- CaFeMn(AsO4)3 in R3c: ML-r2SCAN+U and HSE06 static dielectric constant 11.2
- Ra2CoMoO6 in No. 225: ML-r2SCAN+U mean electron effective mass 2.19 m_e
- Ti2Ni3Bi3 in No. 11: ML-HSE estimated band gap 0.00 eV
- (1 0 0) ScMoMn4 surface in No. 216: ML-RPBE adsorption energy of CO by RPBE -2.29 eV
- Sr5Au2O8 in No. 139: ML-HSE electronic permittivity 4.02
- lead monoselenide (PbSe) in No. 225, gallium at an interstitial site (Ga_i): an ML model of the study of a defect (r2SCAN+rVV10, against HSE06's band edges) (remark: further charges may be stable) defect's formation energy in mid-gap, under the growth that favours it 1.27 eV
- Mg3Al2In4Ge3As12 in I-42m: ML-G0W0 with spin-orbit coupling estimated band gap 1.21 eV
- La4Rh15 in P-1: ML-r²SCAN formation energy -0.45 eV/atom
- Ra2MgO2F2 in No. 139: ML-r2SCAN+rVV10 estimated band gap 3.16 eV
- Fe3SiCN3 in No. 36: ML-r²SCAN shear modulus 78 GPa
- C12H10I2CsN2O4 in No. 2: ML-r2SCAN+rVV10 mean electron effective mass 6.7 m_e
- C8Li8Cl2O4S in No. 2: ML-r2SCAN+rVV10 mean electron effective mass 3.1 m_e
- RaCO3 in Pmmn, Ir on O's site: ML-r2SCAN with HSE06 band edges (remark: further charges may be stable) transition level above valence band (0/-1) 3.60 eV
- CsK2VAuSe3S2 in No. 9: ML-r2SCAN+rVV10 hole mass 4.5 m_e
- (1 0 1) Al2W4O11 surface in No. 14: ML-r²SCAN ionization energy 5.14 eV
- Au2HfSi in No. 162: ML-r²SCAN formation energy -0.36 eV/atom
- Ba15Hf12Te13S26 in No. 4: ML-r2SCAN and r2SCAN+rVV10 electronic permittivity 7.04
- interface of β-Al0.5In0.5GaO3 with β-Al1.25Ga0.75O3 on a (−201) β-Al1.5Ga0.5O3 substrate: an ML model of a dielectric-dependent hybrid + SOC (remark: this method failed a lab check) electron barrier from the first layer into the second 1.20 eV
- amorphous In10Se68Te22: ML-r2SCAN+rVV10 (remark: a learned potential made the glass) density 5.00 g/cm³
- cubic PbTiO3 (100)/Ba3As2O8 (01-15) heterostructure: ML-r2SCAN+rVV10 with HSE06 band edges valence offset (film less substrate) 1.78 eV
- amorphous Zr34Hf30Co20Y16 oxide: ML-r²SCAN (remark: a learned potential made the glass) static dielectric constant 20.3
- TmIn3 (100)/α-W (110) interface: ML-r2SCAN+rVV10 (remark: this method failed a lab check) work of separation 3.18 J/m²
- V2IClF4 in No. 11: ML-r2SCAN+U+rVV10 bulk modulus 29.8 GPa
- barium ditelluride (BaTe2) in No. 140, tin substitutional on tellurium (Sn_Te): ML-HSE (remark: further charges may be stable) transition level above valence band (0/-1) 0.58 eV